Approximate values from a learned model for known or invented materials (not first-principles results).

We ran ML-r2SCAN+U on the (111) facet of SrZnVP2O8 (space group P-1) and found that its IP is 3.94 eV. We ran ML-r2SCAN+U on Mo6Fe6CaSr11O36 (space group Cc) and found that its electron band mass is 2.54 mₑ.